MnRbO₂ (space group Pmm2, #25); ML-r²SCAN; cohesive energy Ec 4.28 eV atom⁻¹